Surrogate-model predictions

compound	theory	remark	W_sep [J/m^2]
film of cubic GaAs(110) on cubic RuGe(110)	estimated r2SCAN+rVV10	-	1.43
P63/mmc Tc(0001) on Fm-3m Mg2Sn(110)	estimated r2SCAN+rVV10	this method failed a lab check: work of separation	2.45
film of hexagonal TiSe(101̄0) on tetragonal CdGeAs₂(110)	estimated r2SCAN+rVV10	this method failed a lab check: work of separation	0.85
film of rhombohedral CaCO₃(213̄4) on orthorhombic RuAl₂(001)	estimated r2SCAN+rVV10	-	0.71
film of cubic Fe₃O₄(110) on cubic AlAs(110)	estimated r2SCAN+rVV10	this method failed a lab check: work of separation	1.52
Fm-3m Pt(100) on P4/nmm SrTiN2(001)	estimated r2SCAN+rVV10	this method failed a lab check: work of separation	2.16
film of cubic Au(100) on cubic BaMoO₃(111)	estimated r2SCAN+rVV10	-	2.79
film of hexagonal AlB₂(0001) on cubic Au(110)	estimated r2SCAN+rVV10	-	2.91